{"formula": "YPd₄Al₈", "sg": "I4/mmm", "xc": "ML-r2SCAN meta-GGA", "ε2 at 3 eV excluding the intraband (Drude) term": 15.5}
{"formula": "In₄SbPb₃S₁₇", "sg": "Pnma", "xc": "ML-r2SCAN+rVV10", "ε2 at 3 eV excluding the intraband (Drude) term": 5.23}
{"formula": "LaIrRhSi₂", "sg": "I4̄m2", "xc": "ML-r2SCAN meta-GGA", "ε2 at 3 eV excluding the intraband (Drude) term": 12.0}
{"formula": "Ca₂IrPd₁₂Pt₃Au₃", "sg": "C2/c", "xc": "ML-r2SCAN meta-GGA", "ε2 at 3 eV excluding the intraband (Drude) term": 11.4}
{"formula": "Ta5Mo3Pt10", "sg": "Cmmm", "xc": "ML-r2SCAN meta-GGA", "ε2 at 3 eV excluding the intraband (Drude) term": 22.6}
{"formula": "Cs₆Dy₂Y₄Bi₆S₃", "sg": "I4/mmm", "xc": "ML-r2SCAN+rVV10", "ε2 at 3 eV excluding the intraband (Drude) term": 7.9}
{"formula": "Zn₂Pt₁₇", "sg": "R3̄m", "xc": "ML-r2SCAN meta-GGA", "ε2 at 3 eV excluding the intraband (Drude) term": 11.1}
{"formula": "RhGa₂", "sg": "P3̄m1", "xc": "ML-r2SCAN meta-GGA", "ε2 at 3 eV excluding the intraband (Drude) term": 12.4}